{"formula": "monoclinic V(AsO3)(O2)", "sg": "Cc, no. 9", "case": "As-site vacancy", "xc": "ML-r²SCAN with HSE06 band edges", "remark": "further charges may be stable", "transition level above valence band (0/-1) [eV]": 2.19}
{"formula": "triclinic Pd6Ag3Sn", "sg": "P-1, no. 2", "xc": "ML-r²SCAN", "plasma frequency [eV]": 4.77}
{"formula": "Au (111) coating on lithium niobate-structured LiNbO3 (11−20)", "xc": "ML-r²SCAN+rVV10 with HSE06 band edges", "electron barrier [eV]": 1.26}
{"formula": "PbTiO3/KNbO3, pseudomorphic on NdScO3(001)", "xc": "an ML model of a dielectric-dependent hybrid+SOC", "remark": "this method failed a lab check", "electron barrier from the first layer into the second [eV]": -0.41}
{"formula": "amorphous Al2O3-HfO2-Y2O3-SiO2 (24.5 mol% Al2O3, 16.3 mol% SiO2 and 11.6 mol% Y2O3, balance HfO2)", "xc": "ML-r²SCAN with HSE06's shift", "remark": "a learned potential made the glass; this method failed a lab check", "estimated Tauc gap [eV]": 5.85}
{"formula": "monoclinic LaTmO3", "sg": "P21, no. 4", "xc": "ML-r²SCAN", "electronic permittivity by r2SCAN": 4.18}
{"formula": "Mo42Al29Hf18Si11 glass", "xc": "ML-r²SCAN", "remark": "a learned potential made the glass", "density [g/cm³]": 8.39}
{"formula": "monoclinic Te20S3", "sg": "Pc, no. 7", "xc": "ML-r²SCAN+rVV10", "formation energy [eV/atom]": 0.05}
{"formula": "orthorhombic CaSb2N4 (100)", "sg": "Cmcm, no. 63", "case": "from the bulk band edges", "xc": "ML-HSE06", "ionization energy [eV]": 5.50}
{"formula": "rhombohedral Na3U4O12", "sg": "R-3, no. 148", "xc": "ML-r²SCAN+U", "remark": "without LO-TO splitting", "highest zone-center phonon frequency [cm-1]": 775}
{"formula": "Fm-3m Ar (100) covered by F-43m ZnS (100), fit 2", "xc": "ML-r²SCAN+rVV10", "remark": "this method failed a lab check", "work of separation [J/m²]": 0.15}
{"formula": "Al3Sc (111) coating on lithium metasilicate-structured Li2SiO3 (100)", "xc": "ML-r²SCAN+rVV10 with HSE06 band edges", "electron barrier [eV]": 2.68}